SrAl2O4 [P21/c], (102) surface
functional: ML-DFT-r2SCAN
ionization energy: 5.36 eV

amorphous Sn10Ge64Te12S14
functional: ML-DFT-r2SCAN
remark: a learned potential made the glass
static dielectric constant: 29.1

Sr7ScAlZn14Au28 [Cm], (201) surface
functional: ML-DFT-r2SCAN
surface energy: 0.84 J/m2

hexagonal BN(0001) grown on PbFCl-type NdOCl(001)
functional: ML-r²SCAN+rVV10 with HSE06 band edges
remark: 4f levels left out
valence offset (film less substrate): 1.36 eV

Te7Y2 [Cmcm, No. 63]
functional: ML-DFT-r2SCAN
shear modulus: 17.5 GPa

amorphous Na55Si45 oxide
functional: ML-r²SCAN with HSE06's shift
remark: a learned potential made the glass; this method failed a lab check
estimated Tauc gap: 5.14 eV

Cl6H2Rh [C2/c, No. 15]
functional: ML-DFT-HSE06
estimated band gap: 0.99 eV

amorphous 44.6ZnO·20.5In2O3·34.9SrO
functional: ML-DFT-r2SCAN
remark: a learned potential made the glass
static dielectric constant: 13.8

Cu(111)/Sr-terminated SrZrO3(010) (orthorhombic perovskite type)
functional: ML-r²SCAN+rVV10 with HSE06 band edges
electron barrier: 2.11 eV

Ba24RuMo7O48 [P-1], O vacancy, in the growth that favours it most
functional: ML-r²SCAN with HSE06 band edges
remark: further charges may be stable
formation energy with Fermi level in mid gap: -0.64 eV

Cu(111)/Ni2Si(100) (Co2Si type)
functional: ML-r²SCAN+rVV10
remark: this method failed a lab check
work of separation: 3.25 J/m²

ScW2 [Fd-3m, No. 227]
functional: ML-DFT-r2SCAN
phonon-limited resistivity at 300 K: 22.8 μΩ cm